# Output of a DFT surrogate for materials that may not exist (not calculations)

[ML-r2SCAN with HSE06 band edges] GeSi2O6 [No. 15], substitutional zinc on the oxygen site, at the allowed chemical potentials that minimize its formation energy (remark: further charges may be stable): formation energy with the Fermi level at midgap = 2.82 eV
[an ML model of the study of a defect (r2SCAN+rVV10, against HSE06's band edges)] ordered ZnTe0.75Se0.25 [No. 215], lithium interstitial defect (remark: further charges may be stable): defect formation energy at mid-gap under the most favorable growth conditions = 0.49 eV
[an ML model of the study of a defect (r2SCAN, against HSE06's band edges)] BeSiN2 [No. 26], potassium interstitial defect (remark: further charges may be stable): defect formation energy at mid-gap under the most favorable growth conditions = 8.67 eV
[ML-r2SCAN+rVV10 with HSE06 band edges] GeO [No. 29], aluminum interstitial defect, at the allowed chemical potentials that minimize its formation energy (remark: further charges may be stable): formation energy with the Fermi level at midgap = 4.86 eV
[an ML model of the study of a defect (r2SCAN, against HSE06's band edges)] K2PdSiTe4 [No. 140], hydrogen interstitial defect (remark: further charges may be stable): defect formation energy at mid-gap under the most favorable growth conditions = 1.53 eV
[ML-r2SCAN with HSE06 band edges] SbO(SO4) [P-1], S vacancy, in the growth that favours it most (remark: further charges may be stable): formation energy with the Fermi level at midgap = 5.63 eV
[ML-r2SCAN with HSE06 band edges] CsCuScF6 [No. 74], copper-on-fluorine antisite, at the allowed chemical potentials that minimize its formation energy (remark: further charges may be stable): formation energy with the Fermi level at midgap = 1.87 eV
[an ML model of the study of a defect (r2SCAN+rVV10, against HSE06's band edges, with one trapped carrier's self-interaction removed)] ordered Mg0.2Cd0.8S [No. 82], substitutional arsenic on the sulfur site (remark: further charges may be stable): defect formation energy at mid-gap under the most favorable growth conditions = 1.35 eV
[ML-r2SCAN with HSE06 band edges] GeB3O6 [No. 14], missing oxygen atom, at the allowed chemical potentials that minimize its formation energy (remark: further charges may be stable): formation energy with the Fermi level at midgap = 2.25 eV
[an ML model of the study of a defect (r2SCAN, against HSE06's band edges)] Y2SiO5 [No. 15], substitutional chromium on the silicon site (remark: further charges may be stable): defect formation energy at mid-gap under the most favorable growth conditions = 0.71 eV
[ML-r2SCAN with HSE06 band edges] CaMgGe [Pnma], Gd on Ca's site, in the growth that favours it most (remark: further charges may be stable): formation energy with the Fermi level at midgap = 0.17 eV
[an ML model of the study of a defect (r2SCAN, against HSE06's band edges)] Al2CS [No. 122], substitutional silicon on the aluminum site (remark: further charges may be stable): defect formation energy at mid-gap under the most favorable growth conditions = 0.29 eV
[ML-r2SCAN+rVV10 with HSE06 band edges] wurtz-kesterite Ag2CdSnS4, substitutional thulium on the cadmium site, at the allowed chemical potentials that minimize its formation energy (remark: further charges may be stable): formation energy with the Fermi level at midgap = 0.91 eV
[ML-r2SCAN with HSE06 band edges] Be4V2O9 [No. 4], substitutional aluminum on the beryllium site, at the allowed chemical potentials that minimize its formation energy (remark: further charges may be stable): formation energy with the Fermi level at midgap = -0.07 eV
[ML-r2SCAN with HSE06 band edges] MgCO3 [No. 167], substitutional silver on the magnesium site, at the allowed chemical potentials that minimize its formation energy (remark: further charges may be stable): formation energy with the Fermi level at midgap = 0.83 eV
[ML-r2SCAN with HSE06 band edges] GeS2 [No. 14], substitutional gadolinium on the germanium site, at the allowed chemical potentials that minimize its formation energy (remark: further charges may be stable): formation energy with the Fermi level at midgap = 2.00 eV
[ML-r2SCAN with HSE06 band edges] MoONH [P3m1], H on N's site, in the growth that favours it most (remark: further charges may be stable): formation energy with the Fermi level at midgap = 1.42 eV
[ML-r2SCAN with HSE06 band edges] Ca2GeO4 [I4/mmm], interstitial O, in the growth that favours it most (remark: further charges may be stable): formation energy with the Fermi level at midgap = 2.11 eV
[ML-r2SCAN+rVV10 with HSE06 band edges] AgIn2PS2 [No. 119], substitutional germanium on the indium site, at the allowed chemical potentials that minimize its formation energy (remark: further charges may be stable): formation energy with the Fermi level at midgap = 0.38 eV
[ML-r2SCAN with HSE06 band edges] CdSnP2 [No. 122], native phosphorus interstitial, at the allowed chemical potentials that minimize its formation energy (remark: further charges may be stable): formation energy with the Fermi level at midgap = 2.39 eV
[an ML model of the study of a defect (r2SCAN, against HSE06's band edges)] ZnBeTe2 [Pmc21], interstitial H (remark: further charges may be stable): defect formation energy at mid-gap under the most favorable growth conditions = 1.42 eV
[an ML model of the study of a defect (r2SCAN, against HSE06's band edges)] SiO2 [No. 8], substitutional fluorine on the oxygen site (remark: further charges may be stable): defect formation energy at mid-gap under the most favorable growth conditions = 1.02 eV
[ML-r2SCAN with HSE06 band edges] MgAs2O6 [No. 15], substitutional gold on the oxygen site, at the allowed chemical potentials that minimize its formation energy (remark: further charges may be stable): formation energy with the Fermi level at midgap = 2.67 eV
[ML-r2SCAN+rVV10 with HSE06 band edges] MgTiPd2Sb2 [No. 122], substitutional bromine on the magnesium site, at the allowed chemical potentials that minimize its formation energy (remark: further charges may be stable): formation energy with the Fermi level at midgap = 1.93 eV
[ML-r2SCAN with HSE06 band edges] LaBS3O12 [No. 15], missing oxygen atom, at the allowed chemical potentials that minimize its formation energy (remark: further charges may be stable): formation energy with the Fermi level at midgap = 0.89 eV
[ML-r2SCAN+rVV10 with HSE06 band edges] MgGeSn2As4 [I-4], As vacancy, in the growth that favours it most (remark: further charges may be stable): formation energy with the Fermi level at midgap = 1.59 eV
[ML-r2SCAN+rVV10 with HSE06 band edges] As2Se3 [No. 12], arsenic-on-selenium antisite, at the allowed chemical potentials that minimize its formation energy (remark: further charges may be stable): formation energy with the Fermi level at midgap = 0.57 eV
[ML-r2SCAN+rVV10 with HSE06 band edges] LiGeSi3As4 [No. 55], substitutional chromium on the arsenic site, at the allowed chemical potentials that minimize its formation energy (remark: further charges may be stable): formation energy with the Fermi level at midgap = 2.23 eV
[ML-r2SCAN with HSE06 band edges] ordered Ge0.5Si0.5S2 [No. 82], hydrogen interstitial defect, at the allowed chemical potentials that minimize its formation energy (remark: further charges may be stable): formation energy with the Fermi level at midgap = 1.35 eV
[ML-r2SCAN with HSE06 band edges] Sr2Al6O11 [No. 58], substitutional calcium on the strontium site, at the allowed chemical potentials that minimize its formation energy (remark: further charges may be stable): formation energy with the Fermi level at midgap = 0.26 eV
[ML-r2SCAN+rVV10 with HSE06 band edges] HfNBr [R-3m], Br on N's site, in the growth that favours it most (remark: further charges may be stable): formation energy with the Fermi level at midgap = 2.84 eV
[ML-r2SCAN+rVV10 with HSE06 band edges] ordered CdTe0.75S0.25 [No. 25], substitutional nitrogen on the sulfur site, at the allowed chemical potentials that minimize its formation energy (remark: further charges may be stable): formation energy with the Fermi level at midgap = 2.68 eV